Estimates, from a fitted model

For each compound: ML-estimated formation enthalpy [eV/atom]; ML-estimated Debye temperature θ_D [K]
Cd2Lu (I4/mmm) is -0.33, 210
La0.98Ce0.02Sb is -1.35, 230
Yb4S3N2 is -2.07, 270
Ba3Si (I-4) is -0.28, 130
YbSeF is -2.97, 260
PtSeO4 is -0.73, 250
Zn3Ta3Sc2Hf3N13 is -1.39, 460
HfAl0.69Zn2.31 is -0.36, 330
ReAsH4O4 is -1.00, 240
Ga3Nd5 is -0.56, 210
TaF2 is -2.29, 280
PbMo0.83W0.17O4 is -1.82, 240
Mn3S4 is -0.85, 320
Cr2P2S11 is -0.45, 250
CaO2 is -2.26, 560
Ge0.01SPb0.99 is -0.51, 190
SnNa2 is -0.23, 210
AuCsCl4 (P2_1/c) is -1.09, 110
BiMn2 (P4/nmm) is 0.03, 170
Sc23N6 is -0.94, 450
Rh0.04Co0.96As2.92 is -0.26, 410
ZnTc2O8 is -1.46, 270
CaCr11 (Immm) is 0.11, 500
Gd0.85La0.15CoO2.968 is -2.61, 480
Fe2S3 is -0.54, 380
La5As3 (P6_3/mcm) is -1.30, 220
Au2Sn3 is -0.15, 160
Gd2K3Si2P3O16 is -3.08, 470
Sr5CrO8 is -2.87, 380
Nd2S2O is -2.96, 300
GaH4Li is -0.14, 290
Pb0.1Ba2.9GeI2 is -1.46, 140